A fitted model's guesses (not calculations):

ML-r²SCAN run on Ge2TiZr2 (P4/mbm, tetragonal) finished: bulk modulus = 132 GPa